## a-La₀.₆Zr₀.₄O₁.₇ gate dielectric on GaAs
ML-r2SCAN with hybrid band edges results
remark: a learned potential made the glass; this method failed a lab check
CBO (barrier for electrons): 2.0 eV

## HgₓZn₁₋ₓSe (x = 0.5)/Ge heterojunction, coherently strained to (001)-oriented GaAs
ML-HSE06 + spin-orbit coupling results
remark: this method failed a lab check
conduction band step from the first layer to the second layer: 0.7 eV

## LaPd2Ge2 (P4/nmm), neutral La vacancy, La-rich
ML-DFT (r2SCAN) results
ΔEf: 4.7 eV

## Ga₃GeSbAs₂ (Cmc2₁)
ML-DFT (r2SCAN) results
optical permittivity ε_opt: 14

## Zr2MoBN2 (Cmcm), (111) surface
ML-DFT (r2SCAN) results
γ_surf: 2.1 J m-2

## MgCs₂Se₄ (I4̄2m)
ML-DFT (r2SCAN) results
compression modulus: 15 GPa

## ordered Ba₀.₅Ca₂.₅As₂(101̄2) surface (P3̄m1)
ML-r2SCAN+rVV10 results
γ_surf: 0.7 J m-2

## Fe₅O₄F₈(010) surface (Cmmm), from the bulk band edges
ML-r2SCAN+U results
ionization potential: 7.5 eV

## LaInO₃/PbSnO₃ heterojunction, coherently strained to (001)-oriented BaHf₀.₇₅Ti₀.₂₅O₃
an ML model of a dielectric-dependent hybrid + spin-orbit coupling results
remark: this method failed a lab check
conduction band step from the first layer to the second layer: -1.4 eV

## Gd₂Bi₂O₇(110) surface (Fd3̄m)
ML-RPBE results
oxygen adsorption energy calculated with the RPBE functional: 2.2 eV

## Mn₉LiSi₄(010) surface (I222)
ML-DFT (r2SCAN) results
γ_surf: 1.6 J m-2

## V₄Ga₆Fe₂Ag₃Au (P4/nmm)
ML-DFT (r2SCAN) results
formation energy per atom: -0.2 eV per atom

## TaF4 (P21/c)
ML-r2SCAN+rVV10 results
formation energy per atom: -3.4 eV per atom

## Ag (Im3̄m), Mn in dilute solid solution
ML-DFT (r2SCAN) results
solution energy relative to the elemental solute: 0.2 eV

## MnGe2F6 (C2/c), (40-1) surface, from the bulk band edges
ML-r2SCAN+U results
ionization potential: 6.7 eV

## non-crystalline TiO₂-La₂O₃-Al₂O₃ (molar ratio 60.1:21:18.9)
ML-r2SCAN with HSE06's shift results
remark: a learned potential made the glass; this method failed a lab check
predicted optical gap E_opt from Tauc extrapolation: 4.5 eV

## MgCdO2 (Cm), Pt on O's site
ML-r2SCAN with HSE06 band edges results
remark: further charges may be stable
(0/+1) defect level above the top of the valence band: 1.5 eV

## amorphous Ga6Si2Sb63Se29
an ML model of a learned potential results
mass density (ρ): 5.6 g/cm^3

## I-42m Cu2HgGeS4(110) on Fd-3m Co3O4(110)
ML-r2SCAN+rVV10 results
remark: this method failed a lab check
work of separation: 1.4 J m-2

## Ag₄HfTe₄ (I4̄2m)
ML-DFT (r2SCAN) results
εs: 9

## PrDy₄MgFe₆Si₁₂ (P4/mmm)
ML-DFT (r2SCAN) results
G: 75 GPa

## ordered MgIn₁.₅Ga₀.₅S₄ (C2/m)
ML-DFT (r2SCAN) results
remark: without LO-TO splitting
highest Γ-point phonon frequency: 370 cm-1

## Mg₁₅GeSe₈O₈ (Fmm2)
ML-r2SCANh results
formation energy per atom: -2.0 eV per atom

## ZnRh2SnO6 (C2/m), (021) surface
ML-DFT (r2SCAN) results
ionization potential: 5.3 eV

## Tl in the Ag matrix (T = 500 K)
ML-DFT (r2SCAN) results
grain-boundary segregation free energy ΔG_seg: -0.3 eV

## Ra₆LaNi₃MoN₉ (P1)
ML-hybrid DFT (HSE06) results
predicted band gap: 1.4 eV

## Si12H15Cl3 (P-1)
ML-r2SCAN+rVV10 results
hole effective mass mp*: 1.3 mₑ

## Sr3Te2S (P1), neutral Te vacancy, Te-rich
ML-r2SCAN+rVV10 results
ΔEf: 4.5 eV

## Ti₂Al (Cmmm)
ML-DFT (r2SCAN) results
plasma frequency: 2.7 eV

## PdIn2 (Pnnm)
ML-PBEsol + spin-orbit coupling results
electron-phonon resistivity at 300 K: 12 micro-ohm cm

## non-crystalline SiO₂-TiO₂-Sc₂O₃ (molar ratio 49.7:37.3:13)
ML-DFT (r2SCAN) results
remark: a learned potential made the glass
predicted Eg including tail states: 3.2 eV

## Fd-3m LiZn(110) on Fm-3m CaO(100)
ML-r2SCAN+rVV10 with HSE06 band edges results
remark: this method failed a lab check
n-type SBH: 2.1 eV